Estimated by a model fitted to DFT

Compound & Space group & Case & Functional & Migration barrier [eV] \\
\hline
AlN & P63mc & S migration by the interstitial mechanism, wurtzite, charge +2 & estimated r2SCAN meta-GGA & 1.68 \\